Machine-learning estimates, not calculations

surrogate r2SCAN+rVV10 predicts that W(110) on WSi-terminated W$_{5}$Si$_{3}$(110) (W5Si3 type) (remark: this method has passed no lab check, and failed one on pairs that react) has a work of separation (WoS) of 5.11 J/m2.
surrogate r2SCAN+rVV10 gives the Fm-3m LaS(100)/P-31m BaSb$_{2}$O$_{6}$(11-20) interface (remark: this method failed a lab check: work of separation) a work of interfacial separation of 2.75 J/m2.
surrogate r2SCAN+rVV10 predicts that P6/mmm YB2(10-11) on Fm-3m Al(110) has a work of interfacial separation of 2.38 J/m2.
surrogate r2SCAN+rVV10 gives the R-3m Pt$_{2}$Te$_{3}$(0001)/R-3c LaAlO$_{3}$(0001) interface (remark: this method failed a lab check: work of separation) a work of interfacial separation of 0.32 J/m2.
surrogate r2SCAN+rVV10 predicts that the Im-3m Na(100)/I4/mmm TaNi$_{2}$(112) interface has a work of interfacial separation of 1.29 J/m2.
surrogate r2SCAN+rVV10 gives the Pm-3m ThRh$_{3}$(111)/R-3m YOF(0001) interface (remark: this method failed a lab check: work of separation) a work of interfacial separation of 0.67 J/m2.
surrogate r2SCAN+rVV10 predicts that the Fm-3m Rb$_{2}$O(110)/Pa-3 MgSe$_{2}$(110) interface has a work of interfacial separation of 1.53 J/m2.
surrogate r2SCAN+rVV10 gives a RbLaS2(0001) [R-3m]/molybdenum disulfide (0001) [P63/mmc] stack a work of interfacial separation of 0.25 J/m2.
surrogate r2SCAN+rVV10 predicts that the R-3 NiTiO$_{3}$(0001)/R-3m Ca$_{2}$AsI(0001) interface has a work of interfacial separation of 0.4 J/m2.
surrogate r2SCAN+rVV10 gives the Cmcm ZrSi(010)/I-42m Cu$_{2}$HgSiTe$_{4}$(110) interface (remark: this method failed a lab check: work of separation) a work of interfacial separation of 0.97 J/m2.
surrogate r2SCAN+rVV10 gives P63/mcm Sc5Si3(0001) on P-3m1 BaMg2Sb2(0001) (remark: this method failed a lab check: work of separation) a work of interfacial separation of 2.18 J/m2.
surrogate r2SCAN+rVV10 gives the Im-3m Ta(110)/P4$_{2}$/n Hf$_{3}$Ge(100) interface a work of interfacial separation of 3.9 J/m2.